Estimates for ideal, clean interfaces

| crystal | functional | remark | work of separation [J/m^2] |
|---|---|---|---|
| thulium oxyiodide (001) grown on lanthanum gallate (100) | estimated r2SCAN+rVV10 | - | 0.3 |
| NbIr(110) grown on orthorhombic barium titanate (010) | estimated r2SCAN+rVV10 | this method failed a lab check: work of separation | 1.9 |